Predictions of a model fitted to DFT for real and hypothetical materials (not first-principles results).

Crystal; Space group; Theory; αh
KB3H8; P21/m; ML-r²SCAN; 7.9
Ba2BeO3 (barium beryllium oxide); C2/c; ML-r²SCAN; 6.7
cadmium gallium oxide (CdGa2O4); Fd-3m; ML-r²SCAN; 3.9
LiYGeO4; Pnma; ML-r²SCAN; 5.9
BaMnP2O7; P-1; ML-r²SCAN; 17.9
Ag6TaNbS8; P-4m2; ML-r2SCAN+rVV10 and r2SCAN; 0.254
NaThAgTe3; Cmcm; ML-r2SCAN+rVV10 and r2SCAN; 1.54
CsZn3H8 (cesium zinc hydride); P2_1/m; ML-r²SCAN; 4.4
Na2RbBe2F7; P-421m; ML-r²SCAN; 24.3
Cs6HgSe4 (cesium mercury selenide); P6_3mc; ML-r2SCAN+rVV10 and r2SCAN; 5.6
Al2MgCaN2O2; Pca2_1; ML-r²SCAN; 3.6
PdO2F2; P2_1/c; ML-r2SCAN+rVV10 and r2SCAN; 1.43
Rb16Zn8SiBi7As8; P-1; ML-r2SCAN+rVV10 and r2SCAN; 2.56
ZnMg2TeS2; C2/m; ML-r2SCAN+rVV10 and r2SCAN; 1.47
Sr9V5AsO24; P21/c; ML-r²SCAN; 13.7
Al4CdAs4Se; R3m; ML-r²SCAN; 0.52
SrAlBO3F2; P-62c; ML-r²SCAN; 13.5
C8H17N5O2; P-1; ML-r²SCAN; 6.5
α-SrGeP2O8; -; ML-r²SCAN; 6.8
AgInAl4O8 (silver indium aluminum oxide); C2; ML-r2SCAN+rVV10 and r2SCAN; 7.7
Nb2Na16ON8; P2_12_12_1; ML-r²SCAN; 7.6
Ca5Sb2O12; I422; ML-r²SCAN; 7.2
Na3AlS3; P42/mnm; ML-r²SCAN; 5.6
Li4CoFeS4; P3m1; ML-r2SCAN+rVV10 and r2SCAN; 2.29
MgSb4O8; P-1; ML-r²SCAN; 3.6
CaAl2O4; P3m1; ML-r²SCAN; 6.3
C10H12Tm2O14; P-1; ML-r2SCAN+rVV10 and r2SCAN; 8.3
LaSbO4; I41/a; ML-r²SCAN; 7.3
Ba5SrO6 (barium strontium oxide); C2/m; ML-r2SCAN+rVV10 and r2SCAN; 4.8
Ba8CaSb6 (barium calcium antimonide); R-3; ML-r2SCAN+rVV10 and r2SCAN; 1.07
SrMg2H8; Pbcn; ML-r²SCAN; 2.39
ordered AgGaSe1.5S0.5; C2; ML-r²SCAN; 0.63